These calculated values have been blurred a little, so none is exact.

Within the approximate HSE06 approximation, the segregation energy (from the interior of AlN) for O incorporated on the N sublattice at the AlN-on-GaN(0001) interface (areal density 2.85 × 10¹⁴ cm⁻²) takes the value about -0.46 eV.
What does approximate HSE06 give for the segregation energy (from the interior of AlN) of an interstitial copper atom at the interface of AlN grown on (0001)-oriented GaN (areal density 2.85 × 10¹⁴ cm⁻²)? -0.48 eV.
Our approximate r2SCAN with HSE06 band edges estimate of the electron barrier for Ti2Pd on diamond(110) (remark: this method failed its lab check) is 4.79 eV.
With exchange and correlation described by approximate HSE06, the segregation energy (from the interior of Si) for the GaP/Si(001) heterojunction with Pb replacing an interfacial Si atom (areal density 1.69 × 10¹⁴ cm⁻²) is about 0.00 eV.
Within approximate r²SCAN, the free energy of segregation to grain boundaries for Al solute in Au at 700 K comes to -0.5 eV.
The segregation energy (from the interior of Ge) obtained with approximate r²SCAN for the GaAs/Ge(001) heterojunction with B replacing an interfacial Ge atom (areal density 0.78 × 10¹⁴ cm⁻²) is 0.0 eV.
For the H interstitial in rock-salt MgO, we find the approximate r²SCAN metastable transition level above valence band (+1/0) to be 4.88 eV.
Q: What is the approximate HSE06 binding energy (positive if they attract) (between neutral defects) for the O–H complex (Oᵢ–Hᵢ) in alpha-quartz SiO₂? A: about 3.8 eV.
For the Nb–F complex (Nb_Zr–F_O) in monoclinic ZrO₂ (P2₁/c, #14), approximate PBE0 gives the transition level above valence band (+1/0) as 4.0 eV.
In approximate r²SCAN, the transition level above valence band (+1/-1) associated with the H–vacancy complex (Hᵢ–V_Zn) in zinc-blende ZnSe (remark: the host may rearrange around v_Zn–H_i(+1)) is -0.79 eV.
In approximate PBE0, the transition level above valence band (0/-1) associated with the Zr–Ti complex (Zr_Al–Ti_Al) in alpha-Al₂O₃ is about 7.1 eV.
If approximate r²SCAN is used for substitutional Zn on Ge or Si sites at the Si₀.₅Ge₀.₅/Si(111) interface (areal density 1.95 × 10¹⁴ cm⁻²) (remark: the alloy is an ordered stand-in), the resulting energy relative to the main interface site (in place of Ge, in the first atomic layer of Si0.5Ge0.5) is 0.07 eV.
Within the approximate r2SCAN+rVV10 with HSE06 band edges approximation, the electron barrier from the lower sheet into the upper for the MoSSe/MoSeTe vdW heterojunction takes the value -0.1 eV.
